Estimates, from a fitted model

For each compound: ML-estimated formation enthalpy [eV/atom]; ML-estimated total thermal conductivity [W/(m K)]; ML-estimated highest phonon frequency [wavenumbers]
Eu$_2$Cd$_{13}$Sb$_{10}$ -0.29 1.12 147